1. Hf(0001)/BaMoO₄(112) Schottky contact, fit 2: ML-r²SCAN+rVV10 with HSE06 band edges (remark: this method failed a lab check) ΦBn 0.61 eV
2. gadolinium gold sulfide (GdAuS₂) (Pc): ML-r²SCAN+rVV10 mh* 0.82 mₑ